Properties predicted by machine learning for possibly hypothetical materials (not first-principles results).

Cs2Ce(PO4)2 in Cmm2 by ML-r2SCAN+rVV10 -> bulk modulus B_0 49.7 GPa
Ca2BeN2 in I4/mmm by ML-r²SCAN -> bulk modulus B_0 86 GPa